Estimates for ideal, clean interfaces

R-3m KPrO2(0001) on P-3m1 CaO2H2(0001); estimated r2SCAN+rVV10; work of separation: 0.5 J/m²
hexagonal NbB2(0001)/tetragonal SnO2(100); estimated r2SCAN+rVV10 (remark: this method failed a lab check: work of separation); work of separation: 4.2 J/m²